Output of a DFT surrogate for real and hypothetical materials:

1. C2H5FN6PbS (P21/c): ML-r²SCAN+rVV10 mean electron effective mass 3.0 m_e
2. RbDy2CuSe4 (Cmcm, orthorhombic): ML-r²SCAN+rVV10 mean electron effective mass 0.59 m_e